1. tetragonal Fe₅B₂P in I4/mcm, one boron and one iron atom with their lattice sites swapped, charge: 0: ML-r²SCAN close anti-site pair energy 3.29 eV
2. monoclinic Ag₂ZnSiSeS₃ in Cm, one silver and one zinc atom with their lattice sites swapped, charge: 0: ML-r²SCAN close anti-site pair energy 0.13 eV
3. orthorhombic VNi₂ in Immm, one nickel and one vanadium atom with their lattice sites swapped, charge: 0: ML-r²SCAN close anti-site pair energy 1.14 eV
4. orthorhombic BaSc₂Se₄ in Pmmn, one scandium and one barium atom with their lattice sites swapped, charge: 0: ML-r²SCAN close anti-site pair energy 2.69 eV